Approximate values from a learned model for known or invented materials

Calculations on the SiGe (Ge fraction 0.625)–Si0.25Ge0.6875Sn0.0625 heterointerface, strained to GaAs (110) with ML-HSE06 + spin-orbit coupling (remark: this method failed a lab check) yield a VBO (Si0.375Ge0.625 − Si0.25Ge0.6875Sn0.0625) of -0.15 eV.

With ML-HSE06 + spin-orbit coupling, we obtain for the AlAsP (P fraction 0.625)–AlAsP (P fraction 0.8125) heterointerface, strained to In0.625Al0.375As (001) (remark: this method failed a lab check) a VBO (AlAs0.375P0.625 − AlAs0.1875P0.8125) of 0.05 eV.